Machine-learning estimates, not calculations

When a film of marcasite-type CuSe₂(010) on chalcopyrite AgGaTe₂(101) is calculated with ML-r2SCAN+rVV10 (remark: this method failed a lab check: work of separation), the work of separation is 0.3 J/m².